Estimates, from a fitted model

Table. ML-estimated energy of formation [eV/atom].
SNb2O8 = -2.3
EuEr = -0.04
As2Se7 = -0.05
Ca2GeH2O5 = -2.4
Tl8Hg2Pb3I18 = -0.59
Mn2CF12 = -2.2
Eu3Rb4PbP5O15 = -2.7
MgBr2O6 = -0.62